Estimates, from a fitted model

Columns: ML-estimated band gap energy [eV]; ML-estimated bulk modulus [GPa]
Rb₂SeN₂: 2.43 17.5
rubidium dysprosium chromium bromide (Rb₃Dy₁.₃Cr₀.₇Br₉): 2.71 15.5
BaAlAuO₃F₂ (P6̄2c): 2.70 74
lithium rubidium fluoride (Li₀.₂Rb₀.₈F): 10.01 30.2
BiSeCl: 1.52 30.0
Ba₃V₃ClO₁₀: 3.03 49.6
Sr₂GeTe₂S₂: 1.49 35.2
Cu0.735Ga0.71Ge0.285S1.6O0.4: 2.26 62
Ba₀.₂₈₂₄Gd₀.₆₉₂Sr₀.₀₂₄₆Ti₁.₀₁O₂.₉₅: 1.61 160
Gd3.9Pr0.1GaSbS9 (Aea2): 2.37 65
lithium tin telluride (LiSn₂Te₄): 0.45 26.2
SmPrSe3: 1.52 69
sodium aluminum selenide (NaAl₃Se₅): 3.52 26.8
ZnTe₀.₆₇Se₀.₃₃: 2.21 57
In5Ga2SiAg3S14: 2.27 44.1
magnesium antimonide (Mg₄Sb₃): 0.73 37.7